Rough figures, taken from calculations and perturbed at random.

This section concerns Al- or Ga-site Sc at the AlAs-on-GaAs(001) interface (areal density 1.56 × 10¹⁴ cm⁻²), whose ΔE for solute transfer (bulk GaAs → bulk AlAs) in approximate HSE06 is -0.13 eV.
The approximate r2SCAN+rVV10 prediction for the ideal work of separation (W<sub>sep</sub>) of Ta<sub>2</sub>Ni(101) [I4/mcm]/Cu<sub>2</sub>HgSiS<sub>4</sub>(010) [Pmn2<sub>1</sub>] (remark: this method failed a lab check: work of separation) is about 2.9 J/m2.
Within the approximate HSE06 approximation, the interface segregation energy E<sub>seg</sub> with respect to bulk Si for the Si/Si<sub>0.75</sub>Ge<sub>0.25</sub>(001) heterostructure with N replacing an interfacial Ge or Si atom (areal density 1.66 × 10¹⁴ cm⁻²) (remark: another sort of site lies lower; the alloy is an ordered stand-in; a nearly equal site gives another shift) takes the value about -0.10 eV.
Based on approximate r2SCAN, the segregation energy E<sub>seg</sub> from the Si<sub>0.5</sub>Ge<sub>0.5</sub> interior for an interstitial O atom at the Si<sub>0.5</sub>Ge<sub>0.5</sub>-on-Si(111) interface (areal density 1.95 × 10¹⁴ cm⁻²) (remark: the alloy is an ordered stand-in) is estimated at about -0.02 eV.
The binding energy of the complex (isolated defects minus complex) for neutral pair from neutral constituents that approximate HSE06 assigns to a Si–As defect pair (Si<sub>Ga</sub>–As<sub>Ga</sub>) in GaAs (gallium arsenide) is about 0.7 eV.
Note on interstitial Si diffusion in SnO (tin oxide) (#129, tetragonal, q=+2) (remark: r2SCAN's barrier changed by +0.76 eV from the smaller supercell to the larger, so it may not be converged in the cell's size; The r2SCAN search in 216 sites also met a path whose top is at only about 1.3 eV): E<sub>mig</sub> within the (0 0 1) plane with approximate r2SCAN is about 2.2 eV.
Based on approximate r2SCAN+rVV10 with HSE06 band edges, the E<sub>c</sub>(PtTe<sub>2</sub>) - E<sub>c</sub>(WSe<sub>2</sub>) for PtTe2 on WSe2 is estimated at -0.4 eV.
When a GaP<sub>0.6875</sub>Sb<sub>0.3125</sub>/In<sub>0.5</sub>Al<sub>0.375</sub>Ga<sub>0.125</sub>P heterostructure grown on GaAs(001) is treated with approximate HSE06 + spin-orbit coupling, the E<sub>v</sub>(GaP<sub>0.6875</sub>Sb<sub>0.3125</sub>) - E<sub>v</sub>(In<sub>0.5</sub>Al<sub>0.375</sub>Ga<sub>0.125</sub>P) is about 0.8 eV.
At the approximate r2SCAN level, the (+/-) transition level above the valence band for Ca on Ga's site next to N on O's site in β-Ga2O3 (C2/m) (remark: Ca_Ga–N_O(+1) has rearranged away from the named sites; the host may rearrange around Ca_Ga–N_O(+1)) is about 1.12 eV.
What does approximate r2SCAN give for the segregation energy at the most favourable site of C in Ru at 400 K? about -1.93 eV.
Checked the approximate r2SCAN with HSE06 band edges n-type barrier height for the La<sub>5</sub>Si<sub>3</sub>/Si(111) metal-semiconductor junction, with S segregation (remark: this method failed its lab check) and got about 0.47 eV.
Modelling a vacancy–P defect pair (V<sub>Cd</sub>–P<sub>Te</sub>) in CdTe (cadmium telluride) (remark: P_Te–v_Cd(+3) can rearrange into a lower defect; the host may rearrange around P_Te–v_Cd(+1); P_Te–v_Cd can rearrange into a lower defect) with approximate HSE06, one finds that the (3+/+) transition level above the valence band is 0.08 eV.
Within approximate HSE06, the binding energy of the complex (isolated defects minus complex) for neutral pair from neutral constituents for a Si–S defect pair (Si<sub>C</sub>–S<sub>C</sub>) in diamond (C) comes to about -0.38 eV.
Based on approximate r2SCAN, the ΔE<sub>m</sub> ([0 0 1] direction) for interstitial Br diffusion in GeO<sub>2</sub> (#136, rutile, q=+1) is estimated at about 0.80 eV.
For reference, the approximate HSE06 (2+/+) double donor level below the conduction band for a C–C defect pair (C<sub>O</sub>–C<sub>O</sub>) in corundum (Al<sub>2</sub>O<sub>3</sub>) (remark: a level of C_O–C_O may be missing) is about 4.32 eV.
For Ga for Si in plane 2 (site 4, with 2 Co and 3 Si as neighbours) at a contact of amorphous Co0.50Si0.50 on Si, sample 1, the change in electron Schottky barrier height expected from approximate r2SCAN (VASP, relaxed) is 0.03 eV.
[approximate HSE06] The 3D migration energy barrier E<sub>m</sub> for La migration by the interstitial mechanism in SiGe (F-43m, ordered zinc-blende, charge +3) (remark: In r2SCAN, at the highest saddle, a mostly empty level lies below the host's valence edge, so the defect may not quite hold this charge there; At the highest saddle the closed shell isn't the lowest electronic state) is about 1.44 eV.
Modelling Ti on In's site next to interstitial O in bixbyite In2O3 (Ia-3) with approximate HSE06, one finds that the (+/-) transition level above the valence band is about 2.4 eV.
